Learned estimates of DFT results for materials that may not exist (not first-principles results):

crystal	space group	case	functional	remark	result
interface of CaSnO₃ with SrSnO₃, pseudomorphic on Y₀.₅Bi₀.₅Al₀.₂₅Sc₀.₇₅O₃(001)	-	-	an ML model of a dielectric-dependent hybrid + SOC	this method failed a lab check	band offset VBM(CaSnO₃) − VBM(SrSnO₃) -0.03 eV
IrSi/InGaP₂(001) metal-semiconductor junction	-	-	ML-r2SCAN	-	interface energy 1.26 J/m²
solid solution of platinum in titanium at a temperature of 550 K	-	-	ML-r2SCAN	-	ΔG_seg (bulk → GB) -0.43 eV
Zn₈Ta₇O₂₄(NWO₃)	Pm, No. 6	-	ML-PBEsol	-	predicted bandgap 2.23 eV
amorphous Zn54Mg18Ga15Co13 oxide	-	-	ML-r2SCAN+rVV10	a learned potential made the glass	ΔE_form -1.89 eV/atom
Nd₂O₂(CN₂)	P3̄m1, No. 164	neutral Nd monovacancy, Nd-rich growth conditions	ML-r2SCAN	-	formation energy E_f 12.62 eV
Ca2Ta2O5	Im-3m	-	ML-r2SCAN	-	predicted bandgap 0.00 eV
Rb4BeCdGe2Br12	R3	-	ML-r2SCAN+rVV10	-	CBM effective mass 0.48 m₀
SiO₂ with a LaTa metal gate	-	-	ML-r2SCAN	a learned potential made the glass	work per unit area to separate the interface without relaxation 2.35 J/m²
YTiTaO6	P212121	-	ML-HSE06	-	predicted bandgap 5.03 eV
monoclinic Rb₂MoO₄	-	O-site F	ML-r2SCAN with HSE06 band edges	further charges may be stable	acceptor ionization energy (0/-) 5.30 eV
HfO₂ with a crystalline Ir₃Ag metal gate, interfacial oxygen 2 nm⁻²	-	-	ML-r2SCAN	a learned potential made the glass; this method failed a lab check	effective metal work function 5.26 eV
Pb₂ThHfO₆	Pmma, No. 51	(001) face	ML-r2SCAN	-	VBM depth below vacuum 4.91 eV
NaBaP₃O₉	P2₁2₁2₁, No. 19	-	ML-r2SCAN	-	enthalpy of formation -2.64 eV/atom
Rb4Tl8La4SeS11	Pm	-	ML-r2SCAN	-	high-frequency dielectric constant ε∞ (r2SCAN) 5.94
La₄AlN₅	Cmc2₁, No. 36	-	ML-HSE06	-	predicted bandgap 1.59 eV
Pt₂Ge/Si(100) metal-semiconductor junction	-	-	ML-r2SCAN with HSE06 band edges	this method failed a lab check	electron barrier height 0.67 eV
CaGe₂/GaP(110) metal-semiconductor junction	-	-	ML-r2SCAN	-	interface energy 0.01 J/m²
RbKPbSeS₂	C2/m, No. 12	-	ML-r2SCAN+rVV10	-	effective mass of holes 1.79 m₀
Ga₃O₃(PO₄)	R3m, No. 160	O-site Cl	ML-r2SCAN with HSE06 band edges	further charges may be stable	trap level Et − Ev (+/0) 5.24 eV
MnC₆N₂H₄Br₂	P2₁, No. 4	(101) face	ML-r2SCAN+rVV10	-	VBM depth below vacuum 5.71 eV
amorphous SiO₂/HfO₂ gate stack with 50% Nb–50% Sm oxide dipole layer	-	-	ML-r2SCAN	a learned potential made the glass; this method failed a lab check; the HfO2 is largely crystalline	threshold-voltage change (ΔVTH) -0.253 V
a-Fe₆₅B₂₀Y₁₅	-	-	ML-r2SCAN	a learned potential made the glass; the modulus is about 15% above a fully relaxed glass's	Young's modulus E 116 GPa
LiSc₃Ti₂Te₄Se₄	P6₃/mmc, No. 194	-	ML-r2SCAN	-	predicted bandgap 0.00 eV